1. Ga(010)/monolayer α-In2Se3 (tetrahedral In down) contact: ML-r2SCAN+rVV10 with HSE06 band edges (remark: this method failed a lab check) Schottky barrier to the conduction band 0.32 eV
2. Ca4NH5 [R-3m]: ML-r2SCAN estimated Eg 1.74 eV
3. ordered Te0.75Se2.25As2 [R-3m]: ML-GW (G₀W₀@r2SCAN) estimated Eg 0.69 eV
4. MgCr24W2O45 [R-3]: ML-r2SCANh (remark: without LO-TO splitting) highest phonon wavenumber at q = 0 (without LO–TO splitting) 769 cm^-1
5. LaScAg2Se4 [P-1]: ML-r2SCAN ε∞ (r2SCAN) 8.8
6. Ba2IrPd3Ge4 [P-4m2]: ML-r2SCAN estimated Eg 0.00 eV
7. Sb2GaS4 homobilayer: ML-r2SCAN+rVV10 (remark: this method failed a lab check) interfacial work of separation 0.300 J m⁻²
8. RbNaTa2O6 [P4/mmm], (301) surface: ML-r2SCAN+rVV10 ionization energy 5.98 eV
9. Al12Ga8Bi3Sb9IrAu3 [R3m]: ML-r2SCAN plasma frequency ωp 1.99 eV
10. Ca3Cr7Re4Ge5 [Cmmm]: ML-r2SCAN rigidity modulus 61 GPa
11. P6_3/mmc BaNiO3(10-10) with a Pmc2_1 ScAlN2(100) [wurtzite (11-20)] overlayer: ML-r2SCAN+rVV10 with HSE06 band edges valence band discontinuity ΔEv (positive if higher in ScAlN2) 2.07 eV
12. Ca3GaCoO6 [R-3c]: ML-r2SCAN+U electronic dielectric constant 4.30
13. CsPaH2Br8 [P-1]: ML-r2SCAN+rVV10 and HSE06 electronic dielectric constant 3.13
14. CrCl3·6H2O [C2/c]: ML-r2SCAN+U+rVV10 me* 16.4 mₑ
15. NbPd17Au7Zn11Fe12 [P3m1]: ML-r2SCAN B0 159 GPa
16. SrHfO3/LaGaO3 on Sr0.5Pb0.5HfO3(001): an ML model of a dielectric-dependent hybrid+SOC (remark: this method failed a lab check) conduction band discontinuity ΔEc (positive if higher in LaGaO3) -0.71 eV
17. KIn2I3 [P-3m1], (11-21) surface: ML-r2SCAN+rVV10 E_surf 0.21 J m⁻²
18. indium metal [I-43m], isolated Ta impurity: ML-r2SCAN solution energy relative to the elemental solute 1.87 eV
19. BaMgAl2 [Cmcm]: ML-r2SCAN enthalpy of formation -0.20 eV per atom
20. CrCu4SbPtS6 [Amm2]: ML-HSE06 estimated Eg 0.00 eV
21. AgZn2InSe4 [I-42m], interstitial H atom (H_{i}), in the growth that favours it most: ML-r2SCAN+rVV10 with HSE06 band edges (remark: further charges may be stable) E_form (EF at midgap) 1.47 eV
22. Al(001) on SrO(001) (rock salt structure): ML-r2SCAN+rVV10 (remark: this method failed a lab check) ideal work of separation (W_sep) 0.97 J m⁻²
23. SrSn3O4 [P-62c]: ML-DD-r2SCANH with spin-orbit coupling estimated Eg 2.99 eV
24. β-Ga2O3/β-Lu1.5In0.25Ga0.25O3 on β-Ga2O3(001): an ML model of a dielectric-dependent hybrid+SOC (remark: this method failed a lab check) conduction band discontinuity ΔEc (positive if higher in β-Lu1.5In0.25Ga0.25O3) 0.99 eV